Estimated by a model fitted to DFT

polar orthorhombic HfO2 [#29], Y–Br complex (Y_Hf–Br_O) by ML-estimated HSE06 (remark: shallow levels aren't counted) -> trap level E_t − E_v (+3/+2) 0.35 eV
α-quartz GeO2 [#152], defect pair of vanadium at an interstitial site and Ti at the Ge position by ML-HSE06 (remark: shallow levels aren't counted) -> trap level E_t − E_v (0/-1) 5 eV
θ-Al2O3 [C2/m], Ga on Al's site next to interstitial Mn by ML-estimated HSE06 (remark: shallow levels aren't counted) -> trap level E_t − E_v (0/-1) 6.18 eV